Task: estimate the ML-r2SCAN result for swedenborgite BaCaFe4O7 (Pna21, No. 33) (remark: without LO-TO splitting).
Answer: highest phonon wavenumber at q = 0 (without LO–TO splitting) 704 cm⁻¹

Q: What does ML-PBEsol give for LiGeTaO5 (P21/c, No. 14) (remark: without LO-TO splitting)?
A: The highest phonon wavenumber at q = 0 (without LO–TO splitting) is 943 cm⁻¹.

Q: What does ML-r²SCAN+U give for KRb2FeO3 (Pnma, No. 62) (remark: without LO-TO splitting)?
A: The highest phonon wavenumber at q = 0 (without LO–TO splitting) is 691 cm⁻¹.

Q: What does ML-HSEsol give for Tc2InAlGeSi (P4mm) (remark: without LO-TO splitting)?
A: The highest phonon wavenumber at q = 0 (without LO–TO splitting) is 434 cm⁻¹.